Estimated by a model fitted to DFT

ML-estimated HSE06 run on monoclinic HfO2, first-neighbour pair formed by Zr at a site normally held by Hf and B at a site normally held by Hf (remark: shallow levels aren't counted) finished: 0/-1 transition level relative to the CBM (downward) = 4.72 eV
estimated HSE06 run on monoclinic ZrO2, single Be atom replacing Zr paired with Nb at a site normally held by Zr at nearest-neighbour distance (remark: shallow levels aren't counted) finished: E_C − ε(-1/-2) = 0.95 eV
ML-estimated HSE06 run on zircon, ZrSiO4, substitutional Br on the O site immediately neighbouring W on the Zr sublattice (remark: shallow levels aren't counted) finished: E_C − ε(-1/-2) = 0.87 eV
ML-estimated HSE06 run on 4H-SiC, complex of the Co_i defect and the B_C substitutional defect at nearest-neighbour separation (remark: shallow levels aren't counted) finished: charge transition level (+2/+1) below the conduction band minimum = 2.86 eV
estimated HSE06 run on hexagonal La2O3, substitutional Y on the La site and the C_i defect on neighbouring sites (remark: shallow levels aren't counted) finished: charge transition level (+4/+2) below the conduction band minimum = 2.39 eV